# Surrogate-model predictions for materials that may not exist

As3C8Co6Ge3Y12 in R3m by ML-r2SCAN meta-GGA => C33 203 GPa
FeS6Sr2W in P2_1/c by ML-r2SCAN+U => C33 102 GPa
CoGe4La2Pt3 in P-4m2 by ML-r2SCAN meta-GGA => C33 185 GPa
Al4CoIrY2 in Amm2 by ML-r2SCAN meta-GGA => C33 141 GPa
Al6AuCo2La2Mg4Pd3 in P1 by ML-r2SCAN meta-GGA => C33 136 GPa
Ca4InN2Nb in Pmmn by ML-r2SCAN meta-GGA => C33 96 GPa
Cu3LaMg2 in P4/mmm by ML-r2SCAN meta-GGA => C33 91 GPa
LaO4Al in Cmmm by ML-r2SCAN meta-GGA => C33 265 GPa